Estimates for ideal, clean interfaces

NbRu(110) grown on BeO(112̄0) by ML-r2SCAN+rVV10 (remark: this method failed a lab check: work of separation) => work of separation 1.4 J/m^2
TaB(111) grown on SrBr₂(110) by ML-r2SCAN+rVV10 (remark: this method failed a lab check: work of separation) => work of separation 0.84 J/m^2
Na(110) grown on YTaO₄(001) by ML-r2SCAN+rVV10 (remark: this method failed a lab check: work of separation) => work of separation 0.7 J/m^2
V(100) grown on Pd(110) by ML-r2SCAN+rVV10 => work of separation 5.02 J/m^2
Pd₃Te₂(021) grown on V₃Ge(111) by ML-r2SCAN+rVV10 => work of separation 3.6 J/m^2
NiB(010) grown on Sr₃Ti₂O₇(001) by ML-r2SCAN+rVV10 (remark: this method failed a lab check: work of separation) => work of separation 0.75 J/m^2
Ti(101̄0) grown on TaSe₃(101̄) by ML-r2SCAN+rVV10 => work of separation 2.65 J/m^2
As₂SO₆(001) grown on BeSiN₂(100) by ML-r2SCAN+rVV10 => work of separation 1.19 J/m^2
P21/c MoO2(100) on P63/mmc InGaO3(0001) by ML-r2SCAN+rVV10 (remark: this method failed a lab check: work of separation) => work of separation 1.81 J/m^2
P-3m1 PtTe2(0001) on P-6m2 ZrTe(10-11) by ML-r2SCAN+rVV10 => work of separation 1.54 J/m^2
P4/mmm CuAu(110) on P63/mmc RhTe(10-11) by ML-r2SCAN+rVV10 => work of separation 1.97 J/m^2
Tl(0001) grown on ThIr₅(0001) by ML-r2SCAN+rVV10 => work of separation 2.63 J/m^2
HfIr₃(111) grown on AuSn₄(010) by ML-r2SCAN+rVV10 => work of separation 2.63 J/m^2
RuO₂(101) grown on HfRu(110) by ML-r2SCAN+rVV10 => work of separation 4.27 J/m^2
Sc₃InN(100) grown on SrCaSn(100) by ML-r2SCAN+rVV10 (remark: this method failed a lab check: work of separation) => work of separation 0.96 J/m^2
P63/m Nb3S4(10-10) on Pm-3m CsPbBr3(110) by ML-r2SCAN+rVV10 (remark: this method failed a lab check: work of separation) => work of separation 0.93 J/m^2
Fm-3m LiI(100) on Fm-3m CsH(100) by ML-r2SCAN+rVV10 => work of separation 0.33 J/m^2
Ti(0001) in contact with V₂C(111) by ML-r2SCAN+rVV10 (remark: this method has passed no lab check, and failed one on pairs that react) => work of separation 4.57 J/m^2
Sb₂Te(0001) grown on Mg(101̄1) by ML-r2SCAN+rVV10 => work of separation 0.88 J/m^2
TiW(110) [bcc (110)] grown on AgTcO₄(001) by ML-r2SCAN+rVV10 (remark: this method failed a lab check: work of separation) => work of separation 4.03 J/m^2
MoSi₂(110) grown on B₆O(0001) by ML-r2SCAN+rVV10 (remark: this method failed a lab check: work of separation) => work of separation 3.32 J/m^2
TiSi₂(021) (Cmcm) grown on NiGe(101) by ML-r2SCAN+rVV10 => work of separation 2.96 J/m^2
Cmcm ScSi(111) on I4/m Ti4O5(100) by ML-r2SCAN+rVV10 => work of separation 2.15 J/m^2
P4/mbm V3B2(201) on P-6m2 TaN(10-11) by ML-r2SCAN+rVV10 => work of separation 4.34 J/m^2
Fm-3m ThGe(100) on Fm-3m SrF2(110) by ML-r2SCAN+rVV10 (remark: this method failed a lab check: work of separation) => work of separation 0.66 J/m^2
P4/mmm TiAlN2(001) [rock salt (100)] on I4/mmm Rb2CaH4(001) by ML-r2SCAN+rVV10 (remark: this method failed a lab check: work of separation) => work of separation 0.56 J/m^2
Cmcm ScGe2(010) on Fm-3m CaF2(110) by ML-r2SCAN+rVV10 (remark: this method failed a lab check: work of separation) => work of separation 1.2 J/m^2
Cu₆Sn₅(001) grown on CuMnAs(001) by ML-r2SCAN+rVV10 => work of separation 2.56 J/m^2
Pd₃B(001) grown on TaO₂(100) by ML-r2SCAN+rVV10 => work of separation 1.11 J/m^2
Ta₂C(011̄1) grown on Ag₂BaSnSe₄(010) by ML-r2SCAN+rVV10 (remark: this method failed a lab check: work of separation) => work of separation 2.07 J/m^2
ZrRu(100) grown on rhombohedral LaAlO₃(011̄2) by ML-r2SCAN+rVV10 (remark: this method failed a lab check: work of separation) => work of separation 1.64 J/m^2
LiBr(100) grown on BaWO₄(001) by ML-r2SCAN+rVV10 => work of separation 0.74 J/m^2